Surrogate-model predictions

When chrome carbide (101) on a barium magnesium fluoride (010) substrate is calculated with ML-estimated r2SCAN+rVV10 (remark: this method failed a lab check: work of separation), the work of separation is 0.84 J m-2. When cobalt monogermanide (001) on a CdZnTe2(112) [zincblende (110)] substrate is calculated with ML-estimated r2SCAN+rVV10 (remark: this method failed a lab check: work of separation), the work of separation is 1.48 J m-2. We ran ML-estimated r2SCAN+rVV10 on tetragonal molybdenum dioxide (101) on a tin(100) substrate and found that its work of separation is 1.07 J m-2. We ran ML-estimated r2SCAN+rVV10 on Pm-3n Nb3Sn(100) on P4/mmm Ba2Nb5O9(001) and found that its work of separation is 1.9 J m-2. When P21/c Ba2TiO4(001) on Pmn21 Cu3PSe4(010) is calculated with ML-estimated r2SCAN+rVV10, the work of separation is 0.69 J m-2. When nickel(110) on a BaAgSb(10-10) substrate is calculated with ML-estimated r2SCAN+rVV10 (remark: this method failed a lab check: work of separation), the work of separation is 1.67 J m-2. We ran ML-estimated r2SCAN+rVV10 on barium nickelate (10-10) on a neodymium diselenide (100) substrate and found that its work of separation is 0.56 J m-2. We ran ML-estimated r2SCAN+rVV10 on MgCu2(110) on a Co2FeAl(110) substrate and found that its work of separation is 3.18 J m-2.